Properties predicted by machine learning for real and hypothetical materials (not calculations).

| formula | space group | case | theory | remark | result |
|---|---|---|---|---|---|
| amorphous Sb24S68Te8 | - | - | ML-r2SCAN+D3 | a learned potential made the glass | formation energy -0.06 eV/atom |
| ScHf2AgN(211) surface | P4/mmm, no. 123 | - | ML-r2SCAN meta-GGA | - | surface formation energy 2.09 J m⁻² |
| Ba8Sr2Zn4In9(111) surface | C2/m, no. 12 | - | ML-r2SCAN meta-GGA | - | electron work function 2.44 eV |
| tetragonal CaGeN2(110)/tetragonal Ca4As2O(101) heterostructure | - | - | ML-r2SCAN+rVV10 with HSE06 band edges | - | valence band offset (CaGeN2 relative to Ca4As2O) -1.25 eV |
| RbSb2 | C2/m, no. 12 | Ge replacing Sb, under the most favorable growth conditions for the defect | ML-r2SCAN+rVV10 with HSE06 band edges | further charges may be stable | formation energy with the Fermi level at midgap 0.24 eV |
| BaSnO3/AgNbO3 on Ba0.5Ca0.5HfO3(001) | - | - | an ML model of a dielectric-dependent hybrid + spin-orbit coupling | this method failed a lab check | conduction band offset (AgNbO3 relative to BaSnO3) 0.11 eV |
| sodium pertechnetate(101) surface | I41/a, no. 88 | from the bulk band edges | ML-r2SCAN meta-GGA | - | ionization potential (IP) 7.50 eV |
| Ho5As6P4I5O20 | Pc | - | ML-r2SCAN and PBEsol | - | total (electronic + ionic) dielectric constant 10.0 |
| Zn0.25Cd0.75Se/In0.6875Ga0.3125As0.5625Sb0.4375 heterojunction, strained to GaSb (001) | - | - | ML-HSE06 + spin-orbit coupling | this method failed a lab check | valence band offset (Zn0.25Cd0.75Se relative to In0.6875Ga0.3125As0.5625Sb0.4375) -1.11 eV |
| trigonal CaZn2As2(10-11)/cubic SrF2(111) heterostructure | - | - | ML-r2SCAN+rVV10 with HSE06 band edges | - | valence band offset (CaZn2As2 relative to SrF2) 6.42 eV |
| AlAs0.6875P0.3125/Zn0.4375Mg0.5625S0.1875Se0.8125 heterojunction, strained to Hg0.3125Mg0.6875S (001) | - | - | ML-HSE06 + spin-orbit coupling | this method failed a lab check | conduction band offset (Zn0.4375Mg0.5625S0.1875Se0.8125 relative to AlAs0.6875P0.3125) 0.14 eV |
| orthorhombic Ni2Ge(001)/monoclinic Te2O5(001) interface | - | - | ML-r2SCAN+rVV10 with HSE06 band edges | this method failed a lab check | Schottky barrier height for electrons 0.59 eV |
| AlRh2S4(201) surface | C2/m, no. 12 | - | an ML model of the study of adsorption in HSE06+D4 (starting from r2SCAN+rVV10's structures) | - | ΔE_ads of H (HSE06-D4) -0.68 eV |
| Ca5Cd2In3Ag5Au5 | Pmm2, no. 25 | - | ML-r2SCAN meta-GGA | - | modulus of rigidity 21.1 GPa |
| MoAl5/SiGe(100) metal-semiconductor junction | - | - | ML-r2SCAN meta-GGA | - | energy per unit interface area 1.14 J m⁻² |
| SrEuCu2SiGeO | P2/m, no. 10 | - | ML-r2SCAN meta-GGA | - | intraband plasma frequency 2.84 eV |
| BaSn2BrF5(104) surface | P4/nmm, no. 129 | - | ML-r2SCAN meta-GGA | - | ionization potential (IP) 5.60 eV |
| Y6Sc9NiIr14 | P2/m | - | ML-r2SCAN, quasi-harmonic to first order | - | direction-averaged linear expansion coefficient αL(300 K) computed with the r2SCAN functional 8.2 ppm/K |
| a-ZnSnSiGaOx (Zn:Sn:Si:Ga = 43:27:17:13) | - | - | ML-r2SCAN+rVV10 | a learned potential made the glass | Young's modulus 101 GPa |
| KHoGa3OS6(001) surface | P21, no. 4 | - | ML-r2SCAN meta-GGA | - | surface formation energy 0.28 J m⁻² |
| PtGe/InGaP2(001) metal-semiconductor junction | - | - | ML-r2SCAN with HSE06 band edges | this method failed a lab check | Schottky barrier height for electrons 0.97 eV |
| IrGa(211) surface | Pm-3m, no. 221 | - | ML-r2SCAN meta-GGA | - | electron work function 4.84 eV |
| praseodymium | P63/mmc, no. 194 | Ti in dilute solid solution | ML-r2SCAN meta-GGA | - | enthalpy of solution from the pure element 0.92 eV |
| amorphous Si40Ca35Al25 oxynitride with 33% N | - | - | ML-r2SCAN meta-GGA | a learned potential made the glass | ε(0) 10.0 |